Estimated by a model fitted to DFT

Q: What does surrogate HSE06 give for Nb on Ga's site next to interstitial Ga in monoclinic Ga2O3?
A: The defect-pair binding energy for Nb_Ga(0) + Ga_i(+1) → Nb_Ga–Ga_i(+1) is 0.68 eV.

Q: What does ML-HSE06 give for fluorine substituting for selenium beside substitutional chlorine on the selenium sublattice in bulk 2H-WSe2?
A: The binding energy (positive if they attract) (Cl_Se(0) + F_Se(0) → Cl_Se–F_Se(0)) is 0.77 eV.

Task: estimate the estimated HSE06 result for an interstitial Li atom and Hf on the Ga sublattice on neighbouring sites in wurtzite GaN.
Answer: binding energy (positive if they attract) (Fermi level at the conduction band's bottom) -0.39 eV

Task: estimate the estimated HSE06 result for a complex of Be in place of one In atom and Si replacing a P atom in zinc-blende InP in F-43m (remark: shallow levels aren't counted).
Answer: (-1/-2) level measured from the valence band maximum 0.47 eV

Task: estimate the estimated HSE06 result for interstitially diffusing Au, q = -1 in SiC in F-43m (3C).
Answer: energy barrier for diffusion (excluding formation) 1.81 eV

Q: What does estimated HSE06 give for the Be_Zr-P_Zr complex in HfZrO4 in Pc (an ordered alloy) (remark: shallow levels aren't counted)?
A: The location of ε(+3/+2) above the valence band edge is 0.4 eV.

Task: estimate the ML-estimated HSE06 result for substitutional I on the As sublattice diffusing with a As vacancy with charge +3 in AlAs in F-43m (zinc-blende).
Answer: activation energy for migration 2.69 eV

Task: estimate the ML-HSE06 result for the Lu_Hf-Ni_Hf pair in baddeleyite-type HfO2 (remark: shallow levels aren't counted).
Answer: -3/-4 thermodynamic level (from VBM) 5.39 eV

Task: estimate the estimated HSE06 result for interstitial Na next to interstitial Na in α-quartz SiO2.
Answer: association energy for Na_i(+1) + Na_i(+1) → Na_i–Na_i(+2) -1.08 eV

Task: estimate the estimated HSE06 result for Ga substituting for La with F at an interstitial site as its nearest neighbour in A-La2O3 (remark: shallow levels aren't counted).
Answer: thermodynamic +1/0 level above the valence band 0.74 eV

Task: estimate the surrogate HSE06 result for the Cu_Ga-Nb_Ga pair in zinc-blende GaAs (remark: shallow levels aren't counted).
Answer: thermodynamic charge transition level (0/-1) from the valence band 0.82 eV

Q: What does estimated HSE06 give for the Co_i-Cr_i complex in cubic Sc2O3 in Ia-3 (remark: shallow levels aren't counted)?
A: The transition level above valence band (-1/-2) is 5.65 eV.

Q: What does ML-HSE06 give for the B_La-Na_i pair in rhombohedral perovskite LaAlO3?
A: The energy gain upon B_La(+2) + Na_i(+1) → B_La–Na_i(+3) is 0.55 eV.

Task: estimate the ML-predicted HSE06 result for a complex of rhenium in place of one gallium atom and titanium substituting for gallium in InGaZnO4 in P2/m (an ordered alloy).
Answer: binding energy with the Fermi level at the conduction band's bottom 0.18 eV

Q: What does ML-estimated HSE06 give for P on interstitial sites in charge state 0 in SiGe, ordered as zinc blende (the real alloy is random)?
A: The migration energy is 0.69 eV.

Q: What does estimated HSE06 give for the Zn_Ca-O_i complex in fluorite CaF2 (remark: shallow levels aren't counted)?
A: The -1/-2 level below the conduction band minimum is 4.66 eV.